## H$_{14}$C$_6$SN$_4$O [P$\bar{1}$, no. 2], (121) surface plane, from the bulk band edges
ML-r²SCAN results
ionization energy: 5.51 eV